Neural-network predictions for materials that may not exist:

ML-r²SCAN predicts that Ni₂₃Zn₆ [P6/mmm] has a cohesive energy of 4.05 eV/atom. ML-r²SCAN predicts that Rh₃GaH [Pm-3m] has a cohesive energy of 4.59 eV/atom.